According to ML-r2SCAN meta-GGA, TiY2 in Imma (remark: without LO-TO splitting) has a highest phonon wavenumber at q = 0 (without LO–TO splitting) of 182 cm-1.
At the ML-r2SCAN meta-GGA level, the (001) surface of tetragonal Nd7RhV8O32 in I-4, #82 shows a γ_surf of 0.8 J/m2.
At the ML-r²SCAN+rVV10 level, the Y(0001)–rock salt-structured ZrC(001) interface (remark: this method failed a lab check) shows an interface separation energy of 2.5 J/m2.
At the ML-r²SCAN+rVV10 level, monoclinic Ba2Sr2Bi2S in C2/c, #15 shows an effective mass of electrons of 0.27 m0.
According to ML-r2SCAN meta-GGA, amorphous Hf64Mo28Mg8 oxide (remark: a learned potential made the glass) has a low-frequency dielectric constant of 17.
According to ML-r²SCAN+rVV10, the (131) surface of orthorhombic ZnAlSbTe in Pca21, #29 has a valence band maximum below the vacuum level of 5.2 eV.
At the ML-r²SCAN+rVV10 level, amorphous W-In-Ga-O (cation ratio W:In:Ga = 61:23:16) (remark: a learned potential made the glass) shows a formation energy per atom of -2.1 eV/atom.
According to an ML model of a learned potential, amorphous Si21Al18.6O41N19.3 has a density of 2.8 g/cm³.
At the ML-r2SCAN meta-GGA level, trigonal BaSrPuO6 in P312, #149 shows an effective mass of electrons of 25 m0.
According to ML-r2SCAN meta-GGA, rhombohedral Sc4Rh2CuPd in R-3m, #166 has a predicted electronic band gap of 0.0 eV.
At the ML-r²SCAN with HSE06's shift level, amorphous La74Ba19Hf7 oxide (remark: a learned potential made the glass; this method failed a lab check) shows a predicted optical band gap (Tauc) of 4.7 eV.
At the ML-HSE06+SOC level, the AlAsP (P content 62.5%)/AlGaAs (Al content 93.75%) interface, strained to Al0.8125Ga0.1875As (001) (remark: this method failed a lab check) shows an Ev(AlAs0.375P0.625) - Ev(Al0.9375Ga0.0625As) of -0.2 eV.
At the ML-r2SCAN meta-GGA level, hexagonal Ta3VZn4Ni8 in P6mm, #183 shows a plasma energy ħω_p of 2.3 eV.
According to ML-r2SCAN meta-GGA, monoclinic Sr3Mg4Si4As2P8 in C2, #5 has a hole mass of 0.8 m0.
At the ML-r²SCAN with HSE06 band edges level, As_{Ru} in monoclinic TiRuO4 in P2/c, #13 (in the growth regime where the defect forms most readily) (remark: further charges may be stable) shows a formation energy (EF = Eg/2) of 0.4 eV.
At the ML-r2SCAN meta-GGA level, Sr2Pt4Ga3Bi in P-4m2 shows a plasma energy ħω_p of 4.2 eV.